A fitted model's guesses for real and hypothetical materials.

[ML-r2SCAN+rVV10] Sn4H8Se9S3 (P-1, no. 2): mean electron mass = 0.5 electron masses
[ML-r2SCAN+D3] amorphous Ge19Si15As11Te37Se18 (remark: a learned potential made the glass): predicted gap without tail states = 1.2 eV
[ML-HSE06] Zr3SnO4F6 (Fm-3m, no. 225): electronic permittivity = 4.0
[ML-r2SCAN+rVV10] amorphous Zr69Si24B7 oxynitride with 33% N (remark: a learned potential made the glass): density = 4.8 g/cm³
[ML-HSE06] Ba3Zn2O5 (Pbca), (001) surface, from the bulk band edges: ionization potential = 4.4 eV
[ML-r2SCAN+rVV10] C17F21N (P-1, no. 2): mean electron mass = 5 electron masses
[ML-r2SCAN with HSE06 band edges] IrAsTe (Pbca, no. 61), H_i defect, at the chemical potential limit most favorable to the defect (remark: further charges may be stable): formation energy with Fermi level in mid gap = 1.5 eV
[ML-r2SCAN] stack with a mixed oxide of holmium (50%) and gadolinium (50%) between amorphous SiO2 and amorphous HfO2 (remark: a learned potential made the glass; this method failed a lab check; the HfO2 is largely crystalline): threshold shift = -0.39 V
[ML-r2SCAN+rVV10 with HSE06 band edges] Hf (0001)/MgO (110) stack: electron barrier = 2.2 eV
[ML-r2SCAN+rVV10] BiOBr monolayer in contact with Tl (10-10): unrelaxed work of separation = 0.3 J/m²
[ML-r2SCAN+rVV10] (100)-oriented Ca2BeZn3P4 surface (P2_1/m, no. 11): surface energy = 0.8 J/m²
[ML-r2SCAN] CsBe4Sb3 (R-3m, no. 166): predicted band gap = 0.4 eV
[ML-r2SCAN] K2SnI2F4 (I4/mmm, no. 139): mean electron mass = 0.5 electron masses
[ML-r2SCAN+rVV10] BiCl3 bilayer (remark: this method failed a lab check): work of separation = 0.19 J/m²
[ML-r2SCAN with HSE06 band edges] Li7N2At (R3m), Li on At's site (remark: further charges may be stable): transition level above valence band (+1/0) = 1.4 eV
[ML-r2SCAN] Rb3Mg3HgBi2 (C2/m, no. 12): energy of formation = -0.4 eV per atom
[ML-r2SCAN] Li2CaLuMgAlN4 (P2_1/c, no. 14): electronic permittivity = 5.4
[ML-HSE06] Rb2Ag2NpS4 (C2/m, no. 12): predicted band gap = 1.8 eV
[ML-r2SCAN+rVV10] AlBr2 bilayer (remark: this method failed a lab check): work of separation = 0.16 J/m²
[an ML model of the study of adsorption in HSE06+D4 (starting from r2SCAN's structures)] Pd2Pt2In (C2/c), (010) surface: adsorption energy of OH by HSE06+D4 = 0.4 eV
[ML-r2SCAN+rVV10] a-PN (atomic ratio P:N = 82:18, 2.717 g/cm3) (remark: a learned potential made the glass): formation energy = 0.0 eV/atom
[ML-r2SCAN+rVV10] a-Ba–Sc–Hf–O–N (26.2 at.% Ba, 12.6 at.% Sc, 9.7 at.% Hf, 25.8 at.% O and 25.8 at.% N) (remark: a learned potential made the glass): Young's modulus = 57 GPa
[ML-r2SCAN+rVV10] Rb2CdSnSe4 (I-42m) (remark: without LO-TO splitting): top optical phonon = 241 cm⁻¹
[ML-r2SCAN] HgCd (P63/mmc), Cd and Hg on each other's sites, charge: 0: energy to exchange two nearby atoms = 0.3 eV
[ML-r2SCAN] Rb3Tl3PtO8 (R-3m, no. 166): mean electron mass = 0.5 electron masses
[ML-r2SCAN+rVV10] (110)-oriented GaAlP2S8 surface (P222, no. 16): surface energy = 0.2 J/m²
[ML-r2SCAN+rVV10] amorphous Ti68Hf17Si15 oxide (remark: a learned potential made the glass): Young's modulus = 116 GPa
[ML-PBEsol] Zr6TeAl2 (P-62m, no. 189): energy of formation = -0.5 eV per atom
[ML-r2SCAN] (010)-oriented Fe5Co surface (Cmmm, no. 65): surface energy = 2.6 J/m²
[ML-PBEsol] Hf2Ta2C2AsBi (P-6m2, no. 187): predicted band gap = 0.0 eV
[ML-r2SCAN+rVV10] PdSe2 monolayer in contact with IrTe2: unrelaxed work of separation = 0.3 J/m²
[ML-r2SCAN] YFeC4 (Pbam, no. 55): energy of formation = -0.1 eV per atom